Rough figures, taken from calculations and perturbed at random.

Approximate DFT-HSE06 change in the band-edge discontinuities (germanium minus Si0.25Ge0.75) for substitutional Sn on Ge or Si sites at the Ge/Si0.25Ge0.75(001) interface (1.59×10¹⁴ per cm²) (remark: the alloy is an ordered stand-in): about 0.00 eV.
We consider aluminum substituted for gallium or indium at the interface between In0.5Ga0.5P and the GaAs(001) substrate (1.56×10¹⁴ per cm²), for which the approximate DFT-HSE06 change in the band discontinuities ΔEv and ΔEc (In0.5Ga0.5P minus GaAs) is -0.02 eV.
If approximate DFT-HSE06 is used for Si0.5Ge0.5 on (110) Si with Pb substitution for either Ge or Si at the interface (1.19×10¹⁴ per cm²) (remark: the alloy is an ordered stand-in), the resulting shift in band alignment of Si0.5Ge0.5 with respect to silicon is about -0.01 eV.
The approximate DFT-HSE06 prediction for the change in the band discontinuities ΔEv and ΔEc (AlAs minus GaAs) of phosphorus substituted for arsenic at the interface of AlAs grown on GaAs(001) (1.56×10¹⁴ per cm²) is about 0.02 eV.
For a system consisting of B in place of Ga or In at the interface of In0.25Ga0.75N on GaN(0001) (2.85×10¹⁴ per cm²), the approximate DFT-HSE06 change in the band discontinuities ΔEv and ΔEc (In0.25Ga0.75N minus GaN) is -0.2 eV.
Our approximate DFT-r2SCAN estimate of the change in the band discontinuities ΔEv and ΔEc (Al0.25Ga0.75N minus GaN) for H as an interstitial at the interface of Al0.25Ga0.75N on GaN(0001) (2.85×10¹⁴ per cm²) is -0.10 eV.
Applied to indium substituted for aluminum or gallium at the interface between Al0.25Ga0.75N and the GaN(0001) substrate (0.71×10¹⁴ per cm²), approximate DFT-r2SCAN gives the change in the band discontinuities ΔEv and ΔEc (Al0.25Ga0.75N minus GaN) as about -0.05 eV.
For scandium substituted for aluminum or gallium at the interface between Al0.25Ga0.75As and the GaAs(001) substrate (1.56×10¹⁴ per cm²), the change in the band discontinuities ΔEv and ΔEc (Al0.25Ga0.75As minus GaAs) expected from approximate DFT-HSE06 is about 0.00 eV.
With exchange and correlation described by approximate DFT-r2SCAN, the change in the band discontinuities ΔEv and ΔEc (Al0.5Ga0.5As minus GaAs) for bismuth substituted for arsenic at the interface of Al0.5Ga0.5As grown on GaAs(001) (1.56×10¹⁴ per cm²) is about 0.01 eV.
Within the approximate DFT-HSE06 approximation, the shift in band alignment of GaAs with respect to germanium for the O interstitial at the interface between GaAs and the Ge(001) substrate (1.55×10¹⁴ per cm²) (remark: a nearly equal site gives another shift) takes the value about 0.08 eV.
We report the approximate DFT-HSE06 change in the band discontinuities ΔEv and ΔEc (Al0.25Ga0.75As minus GaAs) for bismuth substituted for arsenic at the interface of Al0.25Ga0.75As grown on GaAs(001) (1.56×10¹⁴ per cm²) as 0.0 eV.
In the approximate DFT-HSE06 description of aluminum substituted for gallium or indium at the interface between In0.25Ga0.75N and the GaN(0001) substrate (2.85×10¹⁴ per cm²), the change in the band discontinuities ΔEv and ΔEc (In0.25Ga0.75N minus GaN) is about 0.0 eV.
